Machine-learning estimates, not calculations

We ran estimated r2SCAN+rVV10 on orthorhombic PdP2O6(010) on top of tetragonal Ba2PbO4(001) and found that its work of separation is 0.57 J/m².